Estimates, from a fitted model

For each compound: ML-estimated energy gap [eV]; ML-estimated average volume per atom [Å³]
Bi₀.₉₉Sb₀.₀₁SeBr 1.5, 29.0
In₀.₄₇Al₀.₇As₀.₅₃P₀.₃ 1.3, 23.1
Ge₀.₇Sn₀.₃Bi₂Te₄ 0.20, 31.5
K₂LaPZn₇O₈ 2.4, 14.56
Sr2B2Ge2O9 5.5, 12.07
Ag₆PSe₅Br 1.5, 23.2
KNd₂RbS₄ 3.6, 28.3
Sr₃La₂P₄S₁₆ 3.4, 24.1